Values estimated by a neural network for possibly hypothetical materials.

Cs6Sn4Po2Ge2O9 (P-3m1), Cs and Po on each other's sites, charge: 0; ML-r²SCAN+rVV10; energy to exchange two nearby atoms 3.5 eV